Estimates for ideal, clean interfaces

We ran surrogate r2SCAN+rVV10 on a film of orthorhombic Ru2Si(100) on cubic SrTiO3(110) (remark: this method failed a lab check: work of separation) and found that its work of separation is 1.58 J/m².

When a film of β-Ta2N(0001) on orthorhombic PbO(100) is calculated with surrogate r2SCAN+rVV10 (remark: this method failed a lab check: work of separation), the work of separation is 1.09 J/m².

We ran surrogate r2SCAN+rVV10 on Fm-3m GeTe(100) on Pnma AlO2H(100) and found that its work of separation is 0.32 J/m².

When a film of tetragonal BiOBr(001) on tetragonal LaCuOSe(102) is calculated with surrogate r2SCAN+rVV10, the work of separation is 0.54 J/m².

We ran surrogate r2SCAN+rVV10 on a film of tetragonal Ta3B2(110) on B2 TiTc(100) and found that its work of separation is 5.64 J/m².

When P63/mmc Ta2GaC(0001) on R-3m Ca2PI(0001) is calculated with surrogate r2SCAN+rVV10 (remark: this method failed a lab check: work of separation), the work of separation is 0.64 J/m².

We ran surrogate r2SCAN+rVV10 on P63/mmc Os(10-11) on Fd-3m YRh2(100) and found that its work of separation is 4.51 J/m².

We ran surrogate r2SCAN+rVV10 on a film of hexagonal LiPd(0001) on hcp Lu(10-10) and found that its work of separation is 3.93 J/m².